Estimates for ideal, clean interfaces

[ML-r²SCAN+rVV10] YGe(010) [Cmcm]/Cu(100) [Fm-3m] stack: work of separation = 2.5 J/m²
[ML-r²SCAN+rVV10] IrO2(110) [P42/mnm]/MgSe2(100) [Pa-3] stack (remark: this method failed a lab check: work of separation): work of separation = 2 J/m²
[ML-r²SCAN+rVV10] LaTe(100) [Fm-3m]/Sc2C(01-11) [P-3m1] stack: work of separation = 1.1 J/m²
[ML-r²SCAN+rVV10] CuZn(110)/Ta2Si(112) (remark: this method has passed no lab check, and failed one on pairs that react): work of separation = 3.2 J/m²
[ML-r²SCAN+rVV10] TiAl(101)/N-ended tungsten carbide-type TaN(0001) (remark: this method has passed no lab check, and failed one on pairs that react): work of separation = 5.6 J/m²
[ML-r²SCAN+rVV10] La(001)/Mo-ended Mo3Si(110) (remark: this method has passed no lab check, and failed one on pairs that react): work of separation = 3.2 J/m²
[ML-r²SCAN+rVV10] I4/mcm Mo2B(211) on I4/mmm TiGa3(101): work of separation = 3.9 J/m²
[ML-r²SCAN+rVV10] HoS(100) [Fm-3m]/Re(10-11) [P63/mmc] stack: work of separation = 2.5 J/m²